Estimated by a model fitted to DFT

| Formula | System | Theory | Remark | Result |
|---|---|---|---|---|
| monoclinic HfO2 | Mg on Hf's site next to interstitial O | ML-predicted HSE06 | shallow levels aren't counted | transition level for +1/0 relative to the VBM 0.83 eV |
| 4H-SiC | vanadium-for-silicon substitution neighboring a vanadium-for-silicon substitution | ML-HSE06 | shallow levels aren't counted | (1+/2+) level relative to the valence band maximum 0.45 eV |